Approximate values from a learned model for materials that may not exist (not simulated directly)

We ran ML-r2SCAN on the (11-20) surface of Hf4SnC2P (space group P-6m2) and found that its work function is 3.47 eV.
When the (100) surface of TaRh7 (space group P4/mmm) is calculated with ML-r2SCAN, the work function is 4.61 eV.